Estimates, from a fitted model

We take the ML-estimated C_44 of Pd2AlMn to be 87 gigapascals.